Neural-network predictions:

Q: What does ML-DFT (r2SCAN) give for melt-quenched amorphous Al0.75Sc0.25O0.75N0.5 (remark: a learned potential made the glass)?
A: The zero-frequency dielectric constant is 12.3.

Q: What does ML-r2SCAN with hybrid band edges give for the a-NbO1.52As0.65/GaN heterojunction (remark: a learned potential made the glass; this method failed a lab check)?
A: The conduction band offset (CBO, Nb1O1.52As0.65 relative to GaN) is 0.54 eV.

Q: What does ML-DFT (r2SCAN) give for a-Ca67Zr26La7 (at.%) (remark: a learned potential made the glass)?
A: The ΔE_f is 0.19 eV per atom.

Q: What does ML-DFT (r2SCAN) give for a neutral N monovacancy (V_N) in PdLa3N (space group P2/m) (N-rich growth conditions)?
A: The formation energy E_f is 3.38 eV.

Task: estimate the ML-r2SCAN with HSE06's shift result for melt-quenched amorphous Ti0.72Zr0.28O0.82N0.79 (remark: a learned potential made the glass; this method failed a lab check).
Answer: estimated E_Tauc 2.92 eV

Q: What does ML-r2SCAN+rVV10 give for V(110) on NbC(110) (rock salt structure) (remark: this method failed a lab check)?
A: The interface separation energy is 5.51 J/m^2.

Task: estimate the ML-DFT (r2SCAN) result for Ti3Y on amorphous HfO2 (remark: a learned potential made the glass; this method failed a lab check).
Answer: effective work function (EWF) 3.35 eV

Q: What does ML-DFT (r2SCAN) give for AuAg4Ga3CaSr3 (space group P2/m)?
A: The estimated band gap is 0.00 eV.

Task: estimate the ML-r2SCAN+rVV10 with HSE06 band edges result for an O antisite on the S site (O_S) in W2In2S2O7 (space group Pc) (Δμ at the growth limit of lowest defect ΔH_f) (remark: further charges may be stable).
Answer: ΔH_f (E_F = E_VBM + E_g/2) 0.93 eV

Q: What does ML-r2SCAN+rVV10 give for the cubic Nb3Al2C (110)/tetragonal CuInSe2 (110) interface (remark: this method failed a lab check)?
A: The work of separation per unit area is 1.98 J/m^2.

Q: What does ML-DD-RSH-CAM give for a Mg atom occupying an Al lattice site (Mg_Al) in alumina (Al2O3) (space group R-3c) (remark: further charges may be stable)?
A: The E(0/-) - E_VBM is 2.11 eV.

Task: estimate the ML-DFT (r2SCAN) result for Ga3O4 (space group P-1).
Answer: estimated band gap 2.62 eV

Q: What does ML-DFT (r2SCAN) give for the Y3Si5/SiGe (001) interface?
A: The interface energy E_int is 0.73 J/m^2.

Task: estimate the ML-r2SCAN+rVV10 with HSE06 band edges result for monolayer ZrS3 on Pd(110) (remark: this method failed a lab check).
Answer: φ_Bn 0.47 eV

Q: What does ML-DFT (r2SCAN) give for AlInBaF6 (space group P3m1)?
A: The m_e* is 0.94 m_e.

Task: estimate the ML model of a dielectric-dependent hybrid + spin-orbit coupling result for the β-Al1.25In0.5Ga0.25O3/β-Al0.75In0.5Ga0.75O3 heterojunction on a (010) β-Al0.5Ga1.5O3 substrate (remark: this method failed a lab check).
Answer: conduction-band offset (β-Al0.75In0.5Ga0.75O3 minus β-Al1.25In0.5Ga0.25O3) -0.46 eV